{"compound": "ZnS", "space_group": "P63mc", "system": "S on Zn's site", "method": "ML-HSE06", "remark": "further charges may be stable", "(+1/0) defect level above the top of the valence band [eV]": 0.67}
{"compound": "SrMoO₄ (strontium molybdate)", "space_group": "I4₁/a", "system": "F(O) center", "method": "ML-HSE06", "remark": "further charges may be stable", "(+1/0) defect level above the top of the valence band [eV]": 3.76}
{"compound": "RaAl2O4", "space_group": "P21/m", "method": "ML-r2SCAN", "formation energy per atom [eV per atom]": -3.19}
{"compound": "SnO₂ (101) contacted by Pt (110)", "method": "ML-r2SCAN+rVV10 with HSE06 band edges", "remark": "this method failed a lab check", "φ_Bn [eV]": 0.49}
{"compound": "TlBiTeSe", "space_group": "R3m", "system": "(10-10) surface", "method": "ML-r2SCAN+rVV10", "VBM depth below vacuum [eV]": 4.84}
{"compound": "MgNb₂Mo₂O₈", "space_group": "C2", "method": "ML-HSE06", "estimated bandgap energy [eV]": 1.75}
{"compound": "ScTaO₄ (scandium tantalate)", "space_group": "I4₁/a", "method": "ML-r2SCAN", "m_e* [m_e]": 3.0}
{"compound": "Ta4CuC", "space_group": "P213", "system": "(111) surface", "method": "ML-r2SCAN", "specific surface energy [J m⁻²]": 2.74}
{"compound": "InGe₄Sn", "space_group": "F-43m", "method": "ML-r2SCAN", "remark": "without LO-TO splitting", "highest phonon wavenumber at q = 0 (without LO–TO splitting) [cm-1]": 240}
{"compound": "Sb (0001)/Y₂O₃ (110) interface", "method": "ML-r2SCAN+rVV10", "remark": "this method failed a lab check", "work of separation W_sep [J m⁻²]": 0.45}
{"compound": "SnS₂ (0001) contacted by In (110)", "method": "ML-r2SCAN+rVV10 with HSE06 band edges", "remark": "this method failed a lab check", "φ_Bn [eV]": 0.32}
{"compound": "Cs₂AsH", "space_group": "Cmcm", "method": "ML-r2SCAN", "clamped-ion permittivity ε_∞ computed with the r2SCAN functional": 4.16}